Machine-learning estimates for known or invented materials (not calculations).

1. sodalite-type C4A3, Cr substitutional on Al (Cr_Al): ML-HSE06 (remark: further charges may be stable) transition level ε(+/0) measured from the VBM 3.0 eV
2. amorphous tantalum magnesium oxide (Mg/(Ta+Mg) = 0.46): ML-r2SCAN (remark: a learned potential made the glass) static relative permittivity εr 15
3. cubic RhSi(110)/α-Mg3Sb2(0001) interface, lattice match 2: ML-r2SCAN+rVV10 with HSE06 band edges (remark: this method failed a lab check) Schottky barrier height for electrons 0.3 eV
4. amorphous Co55B25Ti20: ML-r2SCAN (remark: a learned potential made the glass) formation energy relative to the pure elements -0.2 eV per atom
5. monoclinic TaSb2(10-1)/monoclinic InGa3N4(010) [wurtzite (11-20)] interface: ML-r2SCAN+rVV10 with HSE06 band edges (remark: this method failed a lab check) Schottky barrier height for electrons 0.4 eV
6. a-SiBaSrON (25.8 at.% Si, 16.5 at.% Ba, 2.2 at.% Sr, 26.1 at.% O and 29.4 at.% N): ML-r2SCAN (remark: a learned potential made the glass) static relative permittivity εr 12
7. P-6m2 WN(10-10) on P21/c HfO2(11-1): ML-r2SCAN+rVV10 with HSE06 band edges (remark: this method failed a lab check) Schottky barrier height for electrons 2.2 eV
8. amorphous Si62Y22C11Zr5 oxide: ML-r2SCAN+rVV10 (remark: a learned potential made the glass) volumetric mass density 3.2 g/cm3
9. Al (Fm-3m), dilute Au solute: ML-r2SCAN solution energy relative to the elemental solute -0.5 eV
10. Ag3TaO2Se2 (Cmm2), (110) surface, from the bulk band edges: ML-r2SCAN+rVV10 ionisation energy 5.3 eV
11. H in Au at 850 K: ML-r2SCAN GB segregation free energy -0.1 eV
12. Pd(111) contact to monolayer InSe: ML-r2SCAN+rVV10 energy per unit area to separate the interface into unrelaxed slabs 1.2 J/m^2